Estimates for ideal, clean interfaces

According to ML-predicted r2SCAN+rVV10, an orthorhombic Nb₃B₄(001)/4H SiC(10-10) stack (remark: this method failed a lab check: work of separation) has a work of separation of 4.46 J/m². At the ML-predicted r2SCAN+rVV10 level, P63/mmc NbSe2(0001) on Pm-3m LaPb3(111) shows a work of separation of 1 J/m².